A fitted model's guesses for possibly hypothetical materials:

According to ML-r2SCAN, BaAg₂SnO₄ (Ama2, #40) has a bulk modulus B of 73 GPa.
At the ML-r2SCAN+rVV10, quasi-harmonic to first order level, CsGdZnS₃ (Cmcm, #63) shows an average linear CTE at 300 K (r2SCAN) of 18 ppm/°C.
At the ML-r2SCAN+rVV10 level, monolayer Sb₂Te₃/Cu₃Au(111) shows a work of separation without relaxation of 1.0 J/m².
According to ML-r2SCAN, BaIr5Ge2 (Immm) has a modulus of rigidity (G) of 79 GPa.
According to ML-HSE06 + SOC, the CdS₁₋ₓSeₓ (x = 0.3125)–In₀.₆₂₅Al₀.₃₁₂₅Ga₀.₀₆₂₅As heterointerface, strained to InP (001) (remark: this method failed a lab check) has a conduction-band offset (second layer minus the first layer) of 0.3 eV.
According to ML-HSE06, a Sn-site vacancy (VSn) in Ag₂SnGeS₄ (Pmn2₁, #31) (remark: further charges may be stable) has a (+/0) charge transition level above the VBM of 0.2 eV.
At the ML-HSE06 + SOC level, Hg0.3125Mg0.6875S0.75Se0.1875Te0.0625/InP on InP(110) (remark: this method failed a lab check) shows a conduction-band offset (second layer minus the first layer) of 0.0 eV.
According to ML-r2SCAN+rVV10, amorphous zinc germanium tungsten oxide (Ge/(Zn+Ge+W) = 0.15, W/(Zn+Ge+W) = 0.13) (remark: a learned potential made the glass) has an energy of formation of -1.8 eV per atom.